Machine-learning estimates, not calculations

monoclinic HfO2 (space group P21/c), nearest-neighbor pair of a Cu atom at an interstitial site and Be in place of one Hf atom
functional: ML-HSE06
remark: shallow levels aren't counted
thermodynamic charge transition level (-1/-3) from the valence band: 5.4 eV